Estimates, from a fitted model

For each compound: ML-estimated hardness H [GPa]; ML-estimated thermal conductivity κ [W/m·K]; ML-estimated Debye characteristic temperature [K]
CaBaGe: 1.76 1.07 220
Ca0.3Gd0.7: 0.70 7.0 160
Ag12Sb4S13: 1.13 0.322 130
Zn2CoAl: 5.3 32.8 420
hexagonal Hf0.55Zr0.45B2 (#191): 19.4 116 790
Y2Cu2O: 6.1 16.1 320
FeCr2: 5.9 11.6 540
Pt5S4: 6.5 17.0 280
Mn2FePtCl2: 2.48 3.24 240
Ge2Bi2Te2Se3: 0.84 0.57 180
SrZn6: 3.99 27.5 340
Dy3YAl12C12: 10.7 7.2 670
Im-3m HfNbTiVCe: 2.91 9.5 190
Ba2AuF7: 1.96 1.15 210
Tb2Y3B10: 13.0 38.7 690
Tm0.33Ho1.32Ni21B6: 9.5 24.0 440
Zr3TaO2: 9.9 17.2 380
Li6Mo2O9: 4.02 2.81 460
Zr2.8Ni2Sn0.2: 8.3 6.1 290
Ti0.93V0.07C: 31.3 32.1 920
KCu4As3O12: 4.87 2.72 360
Ca0.1Mg0.9SiP2: 7.7 11.1 430
GdYSn: 2.55 4.85 240
SrZnGeS4: 2.89 1.46 290